Estimates for ideal, clean interfaces

Ir(001) on a NiSi(210) substrate was studied in ML-predicted r2SCAN+rVV10 (remark: this method has passed no lab check, and failed one on pairs that react), where its separation work equals 4.63 J/m^2.
the hexagonal Sc5Ge3(0001)/trigonal Li2CeP2(0001) interface was studied in ML-predicted r2SCAN+rVV10 (remark: this method failed a lab check: work of separation), where its ideal work of separation (W_sep) equals 1.47 J/m^2.
Within ML-predicted r2SCAN+rVV10, the cubic SiC2N4(100)/tetragonal MnF2(110) interface is found to have an ideal work of separation (W_sep) of 1.19 J/m^2.
Within ML-predicted r2SCAN+rVV10, the cubic ScSe(100)/monoclinic ZrTe3(001) interface is found to have an ideal work of separation (W_sep) of 1.13 J/m^2.
Nb(110) on Zr-ended SrZrO3(101) (orthorhombic perovskite structure) was studied in ML-predicted r2SCAN+rVV10 (remark: this method failed a lab check: a work of adhesion's change between two substrates), where its separation work equals 1.79 J/m^2.
Within ML-predicted r2SCAN+rVV10, the B2 YAg(110)/triclinic In4Sn3O12(001) interface (remark: this method failed a lab check: work of separation) is found to have an ideal work of separation (W_sep) of 3.43 J/m^2.
Within ML-predicted r2SCAN+rVV10, the orthorhombic YGe(111)/anti-ThCr2Si2-type Gd2BiO2(001) interface is found to have an ideal work of separation (W_sep) of 1.97 J/m^2.
the cubic ZnS(110)/trigonal Si3N4(10-10) interface was studied in ML-predicted r2SCAN+rVV10, where its ideal work of separation (W_sep) equals 1.51 J/m^2.
P3112 V6C5(0001) on P63/mmc Re(0001) was studied in ML-predicted r2SCAN+rVV10, where its ideal work of separation (W_sep) equals 5.89 J/m^2.
the A15 Nb3Te(111)/rhombohedral La2GeI2(0001) interface was studied in ML-predicted r2SCAN+rVV10 (remark: this method failed a lab check: work of separation), where its ideal work of separation (W_sep) equals 0.87 J/m^2.
the CsCl-type YbIn(110)/CsCl-type PrCd(111) interface was studied in ML-predicted r2SCAN+rVV10, where its ideal work of separation (W_sep) equals 1.76 J/m^2.
Within ML-predicted r2SCAN+rVV10, the cubic V3Si(100)/cubic LaS(100) interface is found to have an ideal work of separation (W_sep) of 1.9 J/m^2.